Surrogate-model predictions (not calculations):

When the strontium palladium oxide Sr3Pd2O6 in R-3c, No. 167 is calculated with ML-r²SCAN+U, the elastic stiffness C12 is 78 GPa.
We ran ML-r²SCAN on TiPtY2K2O8 in Cmcm, No. 63 and found that its elastic stiffness C12 is 48 GPa.
When VNbScTe5Se2 in Pnma, No. 62 is calculated with ML-r²SCAN+rVV10, the elastic stiffness C12 is 21 GPa.
We ran ML-r²SCAN+rVV10 on the magnesium tin selenide MgSn2Se4 in C2/m, No. 12 and found that its elastic stiffness C12 is 27 GPa.
When the potassium zirconium tin fluoride KZrSnF7 in Pmna, No. 53 is calculated with ML-r²SCAN, the elastic stiffness C12 is 29 GPa.
When CeCaFeSi3 in Fmmm is calculated with ML-r²SCAN, the elastic stiffness C12 is 36 GPa.
We ran ML-r²SCAN on the Zr-Ti-Ni-Pt compound ZrTi2Ni2Pt4 in I4/mmm, No. 139 and found that its elastic stiffness C12 is 186 GPa.
We ran ML-r²SCAN on the zirconium ruthenium silicide Zr3Ru2Si3 in Cmcm, No. 63 and found that its elastic stiffness C12 is 139 GPa.
We ran ML-r²SCAN on the Sr-Au-K-In compound Sr2Au3K4In in P-4m2, No. 115 and found that its elastic stiffness C12 is 13 GPa.
When the Mg-Hf-Al compound MgHf3Al4 in Pm, No. 6 is calculated with ML-r²SCAN, the elastic stiffness C12 is 69 GPa.
When the zirconium yttrium copper carbide Zr4YCuC2 in P-6m2, No. 187 is calculated with ML-r²SCAN, the elastic stiffness C12 is 77 GPa.
We ran ML-r²SCAN+rVV10 on the strontium tin sulfide Sr2SnS4 in Pnma, No. 62 and found that its elastic stiffness C12 is 29 GPa.